Estimates, from a fitted model

# ML-estimated E_g^dir [electron-volts]; ML-estimated Debye temperature θ_D [K]; ML-estimated melting point [kelvin]; ML-estimated electronic dielectric constant; ML-estimated band gap [electron volts]
Li2V4O11: 2.39, 441, 1002, 4.70, 2.0
Cd3S2Cl2: 3.76, 196, 1057, 4.41, 2.9
La1.63Bi0.37S3: 1.97, 274, 1721, 8.2, 1.7
EuGa4Te7: 1.22, 179, 1077, 8.9, 1.2
KCoTe2: 0.91, 203, 1030, 9.8, 0.67
Si0.0582Pb0.0018Ge0.9Sn0.04: 0.74, 346, 917, 17.1, 0.61
HfIrSb: 1.90, 274, 2255, 13.1, 1.8
CrN6S6 [Pnma]: 2.55, 224, 451, 4.54, 2.3
ErSnO3: 3.84, 341, 1787, 4.41, 3.2
Sc2P3O10: 6.96, 595, 1702, 2.75, 6.9
Zn0.6Fe0.4S: 1.88, 308, 1549, 6.2, 2.1
Br7Cs3Sn2: 2.07, 125, 731, 4.52, 2.2
MoAsH7C7S4: 2.43, 217, 551, 4.19, 2.2
SrScCuSe3: 1.93, 251, 1474, 7.3, 1.7
Na2Pt0.9Ni0.1C2: 1.33, 276, 1193, 8.8, 1.3
Na5ReIrO8: 1.00, 342, 1102, 4.79, 0.80
ordered Al0.5In0.5As: 1.77, 301, 1367, 9.5, 1.6
Cs2AgBiBr0.9I5.1: 2.05, 119, 798, 5.4, 2.0
Sc0.1Ga1.9O3: 5.24, 567, 1915, 3.62, 5.1
ZnIn2O4: 3.40, 431, 2098, 3.87, 3.1
NaGeAs: 1.08, 282, 911, 10.1, 0.9
LiEuHo2AgSe5: 1.52, 213, 1492, 6.7, 1.5
AgIn0.9Zr0.1O2: 2.91, 299, 1590, 4.79, 3.0
SrTi0.63Hf0.37O3: 3.87, 493, 2476, 4.70, 3.3
KZr2Ta3O12: 4.64, 399, 2027, 4.06, 4.2
NaLiAs2O4 [P1]: 4.92, 323, 770, 3.14, 4.1
GaP0.88Bi0.12: 1.50, 370, 1306, 10.6, 1.4
Sr0.6Zn0.4O: 4.43, 405, 1766, 3.69, 4.1
Cu4TiO4: 1.76, 332, 1323, 6.7, 1.8
Rb2PdN2: 1.87, 196, 881, 5.0, 1.3
GeO0.3Te0.7: 0.73, 200, 789, 18.8, 0.74
Te0.8Mo0.2O2 [P4_12_12]: 3.18, 274, 995, 5.3, 3.1